These calculated values have been blurred a little, so none is exact

Within approximate HSE06, carbon interstitial migration in rutile TiO2 (net charge +4) is found to have a migration energy along [0 0 1] of 0.83 eV.
Within approximate HSE06, a pair made of cadmium incorporated on the gallium sublattice and carbon incorporated on the nitrogen sublattice in wurtzite GaN (remark: C_N–Cd_Ga(+4) may not be converged) is found to have a (4+/2+) CTL above the VBM of 0.73 eV.
A pair made of interstitial hydrogen and interstitial hydrogen in GaSb-I was studied in approximate HSE06 (remark: the host may rearrange around H_i(-1)), where its binding energy of the complex ((H_i–H_i)^0 from H_i^- + H_i^+, positive means attraction) equals 1.7 eV.
A pair made of nitrogen incorporated on the oxygen sublattice and molybdenum incorporated on the indium sublattice in bixbyite In2O3 was studied in approximate HSE06, where its (2+/+) CTL below the CBM equals 0.16 eV.
Within approximate HSE06, Ca on Al's site next to a vacancy of N in wurtzite AlN (P63mc) (remark: at or just beyond a band edge in HSE06) is found to have a (2-/3-) CTL above the VBM of 6.24 eV.
A pair made of zirconium incorporated on the gallium sublattice and carbon incorporated on the oxygen sublattice in monoclinic Ga2O3 was studied in approximate HSE06 (remark: C_O–Zr_Ga(+4) has rearranged away from the named sites; C_O–Zr_Ga(+4) may not be converged), where its (4+/+) CTL above the VBM equals 2.73 eV.
A pair made of titanium incorporated on the zirconium sublattice and magnesium incorporated on the zirconium sublattice in monoclinic ZrO2 was studied in approximate HSE06 (remark: the host may rearrange around Mg_Zr–Ti_Zr(+2); the host may rearrange around Mg_Zr(+2); the host may rearrange around Ti_Zr(+2)), where its binding energy of the complex (Fermi level at the host's own trapped hole's level, positive means attraction) equals -0.12 eV.
A pair made of a vacant phosphorus site and silicon incorporated on the gallium sublattice in cubic GaP was studied in approximate HSE06 (remark: Si_Ga–v_P can rearrange into a lower defect; v_P can rearrange into a lower defect), where its binding energy of the complex ((Si_Ga–Va_P)^- from Si_Ga^+ + Va_P^2-, positive means attraction) equals 0.83 eV.
Within approximate HSE06, a pair made of silicon incorporated on the gallium sublattice and beryllium incorporated on the gallium sublattice in zinc-blende GaAs (F-43m) is found to have a binding energy of the complex (E_F = E_v + E_g/2, positive means attraction) of 0.27 eV.
Ag migration by the vacancy mechanism in TiSi2 (Fddd) (C54, on Ti's site, paired with a vacancy of Ti) was studied in approximate r2SCAN, where its migration energy along [0 1 1] equals 4.84 eV.
A pair made of a vacant silicon site and fluorine incorporated on the oxygen sublattice in zircon (ZrSiO4) was studied in approximate HSE06 (remark: F_O–v_Si can rearrange into a lower defect; v_Si(0) can rearrange into a lower defect; the host may rearrange around v_Si(0); v_Si can rearrange into a lower defect), where its binding energy of the complex (neutral pair from neutral constituents, positive means attraction) equals 6.22 eV.
Ge on Si's site next to interstitial Cl in diamond cubic Si (Fd-3m) was studied in approximate HSE06, where its binding energy of the complex (neutral pair from neutral constituents, positive means attraction) equals 0.56 eV.